titanium iridium bismuth arsenide (Ti$_2$Ir$_2$BiAs) (space group Pm, No. 6), O substituting for As (OAs) by ML-HSE (remark: further charges may be stable) -> (0/−1) thermodynamic transition level above the valence band edge 0.3 eV